These calculated values have been blurred a little, so none is exact.

For reference, the approximate r2SCAN (VASP, on a learned potential's structure, coarse mesh) ΔE_seg per defect for Rh Σ11(113) GB + S_Rh at the loose site is -0.98 eV.
Approximate HSE06 hybrid DFT charge-state transition level (3-/-) under the CBM for a Hf vacancy defect complexed with interstitial H in monoclinic hafnium oxide (P2_1/c): 4.03 eV.
Method: approximate HSE06 hybrid DFT; property: E_m (3D); structure: vacancy-assisted diffusion of substitutional Zr on Al sites in aluminum nitride (AlN) (q = -2); value: 2.9 eV.
In this work, the ΔE_seg (bulk reference) for Se_Ge at the a-Ti0.50(Si,Ge)0.50/Si0.5Ge0.5 contact (plane 3, site 7, 2 Ge + 2 Si neighbours, wide sample 7) at the approximate r2SCAN (VASP, relaxed) level is about -1.14 eV.
At the approximate r2SCAN meta-GGA level, the interfacial segregation energy (Ge bulk reference) for P in place of Ge or Si at the interface of Ge on Si(110) (0.8×10¹⁴ per cm²) is 0.0 eV.
For vacancy-assisted diffusion of substitutional Sn on Mo sites in molybdenum (Mo), the activation energy of the diffusion coefficient at the approximate r2SCAN meta-GGA level of theory is 4.5 eV.
Approximate HSE06 hybrid DFT puts the E_b (Fermi energy at the conduction band edge, positive = bound) for C substituting for Al complexed with Hf substituting for Al in alpha-alumina (remark: C_Al–Hf_Al(-4) can rearrange into a lower defect; C_Al–Hf_Al(-4) has rearranged away from the named sites; the host may rearrange around C_Al–Hf_Al(-4); C_Al–Hf_Al(-4) may not be converged; the host may rearrange around C_Al(-3); some electrons of Hf_Al(-2) may be the host's own) at about 3.60 eV.
[approximate HSE06 hybrid DFT] The charge-state transition level (3-/-) referenced to the VBM for N substituting for O complexed with Ta substituting for Hf in ferroelectric orthorhombic hafnium oxide (remark: some electrons of N_O–Ta_Hf(-3) may be the host's own) is 5.8 eV.
If you need the VBO (SnS2 − PbO) for a PbO/SnS2 van der Waals heterostructure (remark: unreliable, as it has next to no gap; this method failed a lab check: barrier for holes), approximate r2SCAN+rVV10 with HSE06 band edges gives about -1.22 eV.
